Compound  Symmetry  Case  Method  Remark  Result
Pt(111) on HfC(001) (rock salt structure)  -  -  ML-r²SCAN+rVV10  this method failed a lab check  θc 48 °
Cu4FeCo2S7 (copper iron cobalt sulfide)  C2  -  ML-DFT (r2SCAN)  -  cV(298 K) 0.48 J g⁻¹ K⁻¹
Rb2BiWO4(PO4)  Ibca  -  ML-DFT (r2SCAN)  -  average phonon frequency ⟨ω⟩ 357 cm⁻¹
Gd4Nb4Zn2Co7Ir  P-4m2  -  ML-DFT (r2SCAN)  -  first (lowest) plasmon energy 15 eV
Zn-Cu-Al compound Zn5Cu6Al  C2/m  -  ML-DFT (r2SCAN)  -  imaginary part of the dielectric constant due to interband transitions at 2 eV 3.0
barium pentatitanate  P2_1/c  Sc substituting for Ti  ML-r²SCAN, against HSE06's band edges  -  depth of the defect's deepest level from the nearer band edge 1.1 eV
Zr5Ge4 (zirconium germanide)  Pnma  -  ML-DFT (r2SCAN)  -  ω_max 281 cm⁻¹
amorphous Co30Fe56Te14  -  -  ML-DFT (r2SCAN)  a learned potential made the glass  average bond length 2.61 angstrom
GdCu2Mg  Fm-3m  -  ML-DFT (r2SCAN)  -  plasmonic figure of merit −ε′/ε″ at 633 nm 0.9
Zn4In2Te2Se3S2  P2_1  -  ML-r²SCAN+rVV10 shifted to the HSE06 gap  -  c-axis refractive index at 589 nm 2.9
CaPtO3 (011) on a trigonal SnO2 (10-10) substrate  -  -  ML-r²SCAN+rVV10 with HSE06 band edges  -  conduction-band edge of CaPtO3 above that of SnO2 1.3 eV
Pt5HgSb (platinum mercury antimonide)  P4/mmm  -  ML-DFT (r2SCAN)  -  A^U 0.7
jalpaite (Ag3CuS2)  -  300 K  ML-r²SCAN+rVV10  -  κL at 100 nm grain size 0.6 W/(m K)
WMn5  F-43m  -  ML-DFT (r2SCAN)  -  σ_abs/V for a small spherical nanoparticle in water at λ = 700–1350 nm 2.8 μm²/μm³
Sr2Cu6C2O13  Cmmm  -  ML-DFT (r2SCAN)  -  C11 201 GPa
Ca2MnNi3Sb4  P-4m2  -  ML-DFT (r2SCAN)  -  maximum plasma frequency 3.9 eV